Predictions of a model fitted to DFT for known or invented materials (not calculations):

Compound & Symmetry & System & Functional & Result \\
\hline
MgAlPO & Cmc21 & temperature: 300 & ML-r2SCAN & isotopically pure average lattice thermal conductivity at 300 K (r2SCAN, BTE) 15.6 W/mK \\
Ba2CoSbO6 & Fm-3m & absolute temperature 300 K & ML-r2SCAN+U & lattice thermal conductivity without isotope scattering 6.2 W/mK \\
ZnInGa2AsS4 & P1 & - & ML-r2SCAN+rVV10 & isotopically pure average lattice thermal conductivity at 300 K (r2SCAN, BTE) 10.0 W/mK \\
RbSi2PtIO10 & P312 & absolute temperature 300 K & ML-r2SCAN & lattice thermal conductivity without isotope scattering 6.0 W/mK \\
Na2LaSbS4 & Fddd & at 300 K & ML-r2SCAN & lattice thermal conductivity without isotope scattering 1.01 W/mK \\
HgAl2Se4 & I-4 & - & ML-r2SCAN & isotopically pure average lattice thermal conductivity at 300 K (r2SCAN, BTE) 2.11 W/mK \\
CaMoPaO6 & C2/c & absolute temperature 300 K & ML-r2SCAN+U & lattice thermal conductivity without isotope scattering 2.83 W/mK \\
Sr3BN3 & P4/mmm & absolute temperature 300 K & ML-r2SCAN & lattice thermal conductivity without isotope scattering 5.1 W/mK \\